Machine-learning estimates, not calculations

ML-predicted HSE06 run on zinc-blende silicon carbide, arsenic–sulfur defect pair (AsC–SSi) finished: E_b (energy released on pairing) for Fermi energy at the conduction band edge = 0.89 eV
estimated HSE06 run on monoclinic HfO2 (P21/c), W on Hf's site next to interstitial vanadium (V, which isn't a vacancy) finished: E_b (energy released on pairing) for W_Hf^+ + vanadium_i^+ ⇌ (W_Hf–vanadium_i)^2+ = 0.48 eV